Estimated by a model fitted to DFT

Formula	Symmetry	Case	Method	Remark	Result
4H-silicon carbide	P6_3mc	complex formed by a B atom occupying a Si lattice site and a vanadium interstitial	surrogate HSE06 hybrid DFT	shallow levels aren't counted	(+1/0) thermodynamic transition level above the valence band edge 2.02 eV
monoclinic HfO2	-	interstitial N beside substitutional Ca on the Hf sublattice	estimated HSE06	shallow levels aren't counted	(0/-1) level measured from the valence band maximum 2.5 eV
α-Al2O3	-	C on O's site next to interstitial K	surrogate HSE06	shallow levels aren't counted	+3/+1 level, VBM-referenced 2.54 eV
fluorite CeO2	-	nearest-neighbour pair of La at a site normally held by Ce and an empty Ce lattice site	estimated HSE06	shallow levels aren't counted	transition level above valence band (0/-1) 1.08 eV
InGaZnO4	P2/m	F replacing an O atom paired with Fe substituting for In, an ordered alloy	estimated HSE06	shallow levels aren't counted	transition level above valence band (+2/+1) 0.01 eV
zircon (ZrSiO4)	-	complex of Ge in place of one Si atom and a missing Si atom	ML-HSE06	shallow levels aren't counted	transition level above valence band (+1/0) 0.7 eV
bulk 2H-MoS2	-	one Ta atom in place of a host Mo atom next to Na occupying one Mo site	surrogate HSE06	shallow levels aren't counted	transition level for 0/-1 relative to the VBM 0.05 eV
tetragonal SnO	-	Na substituting for Sn as a nearest neighbour of one Al atom in place of a host Sn atom	estimated HSE06	shallow levels aren't counted	transition level above valence band (0/-2) 0.54 eV
bulk 2H-WSe2	-	substitutional Ag on the W site and the F interstitial side by side	estimated HSE06	shallow levels aren't counted	thermodynamic charge transition level (0/-1) from the valence band 0.38 eV
CuAu-I ordered InGaAs2	-	Ca on Ga's site next to interstitial Mn, an ordered alloy	ML-estimated HSE06	shallow levels aren't counted	+1/0 ionization level above the VBM 0.55 eV
zinc-blende GaAs	-	first-neighbour pair formed by the Cu_Ga substitutional defect and Mo substituting for Ga	estimated HSE06	shallow levels aren't counted	transition level above valence band (0/-1) 0.65 eV
CaF2	Fm-3m	Hf occupying one Ca site with the W_Ca substitutional defect as its nearest neighbour	ML-estimated HSE06	shallow levels aren't counted	+2/+1 thermodynamic level (from VBM) 6.85 eV
bixbyite In2O3	-	Cr interstitial in the first coordination shell of substitutional Sr on the In site	ML-HSE06	shallow levels aren't counted	ε(+2/+1) − E_V 1.79 eV
wurtzite GaN	P63mc	single La atom replacing Ga and La substituting for Ga on neighbouring sites	surrogate HSE06	shallow levels aren't counted	ε(+1/0) referenced to the valence band edge 0.31 eV
beta-Ga2O3	-	In_Ga-Ta_Ga complex	ML-HSE06	shallow levels aren't counted	transition level above valence band (+2/+1) 3.31 eV
monoclinic ZrO2	P21/c	La on the Zr sublattice paired with substitutional O on the Zr site at nearest-neighbour distance	estimated HSE06	shallow levels aren't counted	transition level for -1/-2 relative to the VBM 3.41 eV
cubic Y2O3	-	magnesium on the yttrium site beside gallium at an yttrium site	ML-HSE06	shallow levels aren't counted	0/-1 ionization level above the VBM 1.21 eV